Estimates, from a fitted model

Columns: ML-estimated band-gap energy [electron volts]; ML-estimated Debye temperature θ_D [K]; ML-estimated room-temperature thermal conductivity [W/(m K)]; ML-estimated melting point [kelvin]
bismuth lead chloride (BiPb2Cl11) is 2.34 130 0.53 490
Be0.8Zn0.2S is 4.27 560 19.4 2100
lutetium iron cobalt sulfide (LuFe2CoS6) is 0.57 300 2.80 1300
Pr4MnZn4Se2S17 is 1.90 280 1.09 1200
magnesium barium selenide (Mg0.94Ba0.06Se) is 4.03 320 2.54 1600
Na2Ho2GeSe6 is 2.21 200 0.93 1200
GeBiO2I is 1.95 190 1.03 960
AgInO1.48Se0.52 is 1.33 240 1.43 1400